Calculated results with some random noise added

When interstitial Mo diffusion in zincblende AlAs (space group F-43m) (q = 0) is calculated with approximate HSE06 (remark: At the highest saddle the closed shell isn't the lowest electronic state; If the spin changes on the way, to 4 unpaired electrons, the barrier in r2SCAN could be as low as 2.25 eV; If the spin changes on the way, to 4 unpaired electrons, the barrier in HSE06 could be as low as 2.22 eV; If the spin changes on the way, to 2 unpaired electrons, the barrier in r2SCAN in the smaller cell could be as low as 2.72 eV), the ΔEm for 3D migration is 3.25 eV. We ran approximate HSE06 on interstitial N diffusion in zircon-type HfSiO₄ (space group I4₁/amd) (q = +3) and found that its ΔEm for 3D migration is 2.37 eV. We ran approximate r2SCAN on Cl migration by the interstitial mechanism in InP (space group F-43m) (zinc-blende, charge +1) and found that its ΔEm for 3D migration is 1.05 eV. When interstitial H diffusion in fcc Ag (space group Fm-3m) is calculated with approximate r2SCAN, the ΔEm for 3D migration is 0.16 eV. When interstitial Cl diffusion in wurtzite BeO (space group P6₃mc) (q = -1) is calculated with approximate r2SCAN, the ΔEm for 3D migration is 1.98 eV. We ran approximate r2SCAN on interstitial N diffusion in α-quartz SiO₂ (space group P3₂21) (q = -1) (remark: The lowest form's or the saddle's largest moves, in the smaller cell and then in HSE06, add up to over 0.8 Å, so HSE06's value is less sure) and found that its ΔEm for 3D migration is 1.45 eV. When interstitial Ta diffusion in orthorhombic YF₃ (space group Pnma) (q = +5) is calculated with approximate HSE06 (remark: The lowest form's or the saddle's largest moves, in the smaller cell and then in HSE06, add up to over 0.8 Å, so HSE06's value is less sure), the barrier to migration in the [0 1 0] direction is 1.52 eV. We ran approximate r2SCAN on migration of the Fe_{Ga}–V_{Ga} pair in zincblende GaAs (space group F-43m) (q = -3, unpaired electrons: 5) and found that its ΔEm for 3D migration is 1.64 eV.